Estimates, from a fitted model

# ML-estimated fusion temperature [K]; ML-estimated Debye temperature [K]; ML-estimated polycrystalline shear modulus [GPa]; ML-estimated bulk modulus [GPa]
Zn3SiSn2As6, 1128 300 37 69
ScAg(SbPd3)2, 1427 238 41 130
Nd2Nb2I6O23, 1012 278 27 45
Al2AuI6Br3, 465 98.3 4.7 9
RhPtGe, 1441 265 63 210
Cd5Pb2WSO14, 1252 263 28 76
Br4MoO, 444 135 7.5 13
La3Ru7, 1502 170 26 130
MoOF2, 1040 322 33 44
Er3ScGa3Au, 1612 267 45 80
Nd26Ru8Sn9, 1289 187 26 58
CeP5, 1254 328 31 50
Cs2FeI4, 775 102 5.1 11
Ti2Ta3, 2080 198 35 150
AgP, 983 235 24 65
P21/c FeI3, 597 118 7.5 12
Immm Ca2MgPt2, 1432 242 32 75
La0.84Rb1.16, 640 92.1 3.0 6.5
gold(I) fluoride, 577 109 6.8 29
Hg4Mo3Pb4O16, 1017 185 18 40
BaReW2O9, 1420 303 40 76
P2_1/c AsPbSe3, 820 165 15 33
Sr3La4O9, 2280 357 48 100
CdSiAu, 882 225 31 100